compound	space group	case	theory	remark	formation energy E$_f$ of the defect with charge 0 for a Fermi level at the top of the valence band [eV]
ZnWO$_3$F$_2$	Cmcm, #63	oxygen-site chlorine, growth conditions giving the lowest defect formation energy	ML-r2SCAN with HSE06 band edges	further charges may be stable	1.55
InGeO3	P-31m	La on O's site, in the growth that favours it most	ML-r2SCAN with HSE06 band edges	further charges may be stable	4.57
SrCaSi	Pnma, #62	strontium-site platinum, growth conditions giving the lowest defect formation energy	ML-r2SCAN with HSE06 band edges	further charges may be stable	2.54
Na3BiO3	I-43m	F on O's site, in the growth that favours it most	ML-r2SCAN with HSE06 band edges	further charges may be stable	1.28
SrBi$_2$O$_4$	C2/m, #12	bismuth-site tin, growth conditions giving the lowest defect formation energy	ML-r2SCAN+rVV10 with HSE06 band edges	further charges may be stable	1.84
SnO	Pbcm, #57	oxygen-site nitrogen, growth conditions giving the lowest defect formation energy	ML-r2SCAN+rVV10 with HSE06 band edges	further charges may be stable	2.45
ZrW$_2$O$_8$	P2$_1$3, #198	interstitial hydrogen, growth conditions giving the lowest defect formation energy	ML-r2SCAN with HSE06 band edges	further charges may be stable	1.45
CdIn$_2$GeAs$_4$	I$\bar{4}$2m, #121	germanium-site aluminum, growth conditions giving the lowest defect formation energy	ML-r2SCAN+rVV10 with HSE06 band edges	further charges may be stable	0.52
BaSm$_2$PtO$_5$	P4/mbm, #127	samarium-site technetium, growth conditions giving the lowest defect formation energy	ML-r2SCAN with HSE06 band edges	further charges may be stable	2.61
CuAlVS	I2$_1$2$_1$2$_1$, #24	interstitial hydrogen, growth conditions giving the lowest defect formation energy	ML-r2SCAN with HSE06 band edges	further charges may be stable	1.47
ZnFe$_2$S$_4$	I$\bar{4}$, #82	iron antisite on the zinc site, growth conditions giving the lowest defect formation energy	ML-r2SCAN+rVV10 with HSE06 band edges	further charges may be stable	0.17
HgZn3Te4	I-42m	interstitial Te, in the growth that favours it most	ML-r2SCAN+rVV10 with HSE06 band edges	further charges may be stable	2.26
MgGeP$_2$	Pna2$_1$, #33	magnesium-site gallium, growth conditions giving the lowest defect formation energy	ML-r2SCAN with HSE06 band edges	further charges may be stable	1.42
FrHoCdTe₃	Cmcm	francium vacancy defect, growth conditions giving the lowest defect formation energy	ML-r2SCAN+rVV10 with HSE06 band edges	further charges may be stable	1.09
Sr9Cu2Zn4O14	C2/m	N on O's site, in the growth that favours it most	ML-r2SCAN with HSE06 band edges	further charges may be stable	3.62
TeO$_2$	P2$_1$2$_1$2$_1$, #19	tellurium-site antimony, growth conditions giving the lowest defect formation energy	ML-r2SCAN with HSE06 band edges	further charges may be stable	1.40
ZnSc$_2$O$_4$ spinel	-	interstitial oxygen, growth conditions giving the lowest defect formation energy	ML-r2SCAN with HSE06 band edges	further charges may be stable	2.90
RuP$_4$	P$\bar{1}$, #2	phosphorus-site iridium, growth conditions giving the lowest defect formation energy	ML-r2SCAN with HSE06 band edges	further charges may be stable	2.26
SnMgSe2	Pna21	Mg vacancy, in the growth that favours it most	ML-r2SCAN+rVV10 with HSE06 band edges	further charges may be stable	1.47
GaAs	P63mc	Si on Ga's site, in the growth that favours it most	ML-r2SCAN+rVV10 with HSE06 band edges	further charges may be stable	1.14
CdGaPS	R3m, #160	phosphorus-site oxygen, growth conditions giving the lowest defect formation energy	ML-r2SCAN with HSE06 band edges	further charges may be stable	2.47
Ag$_2$P$_3$	C2/m, #12	phosphorus-site germanium, growth conditions giving the lowest defect formation energy	ML-r2SCAN with HSE06 band edges	further charges may be stable	1.07
LaSbO$_4$	P2$_1$/c, #14	lanthanum-site iron, growth conditions giving the lowest defect formation energy	ML-r2SCAN with HSE06 band edges	further charges may be stable	1.69
SrC2O2N2	R3c	interstitial H, in the growth that favours it most	ML-r2SCAN with HSE06 band edges	further charges may be stable	2.52